- amorphous Mg0.6Al0.4O1.2 on 4H-SiC: ML-r²SCAN with hybrid band edges (remark: a learned potential made the glass; this method failed a lab check) electron injection barrier 0.4 eV
- single-layer MoTe₂–Ti₀.₆Al₀.₄O₁.₈ interface: ML-r²SCAN with hybrid band edges (remark: a learned potential made the glass; this method failed a lab check) electron injection barrier 0.3 eV
- InSb–Mg₀.₃Be₀.₇O interface: ML-r²SCAN with hybrid band edges (remark: a learned potential made the glass; this method failed a lab check) electron injection barrier 4.0 eV
- GaN–Ga₀.₆Zr₀.₄O₁.₂₄N₀.₃₁ interface: ML-r²SCAN with hybrid band edges (remark: a learned potential made the glass; this method failed a lab check) electron injection barrier 0.9 eV